Estimated by a model fitted to DFT

monoclinic ZrO2 (P21/c), phosphorus in place of one oxygen atom beside a nitrogen atom occupying an oxygen site by estimated HSE06 (remark: shallow levels aren't counted) => E(+4/+2) − E_VBM 2.47 eV